TaV12RhO20 (space group P-4, No. 81) was studied in ML-r²SCAN+U, where its E_form equals -2.43 eV per atom. Within ML-r²SCAN+rVV10, In8Te7SeI8 (space group P6/mmm, No. 191) is found to have an E_form of -0.52 eV per atom.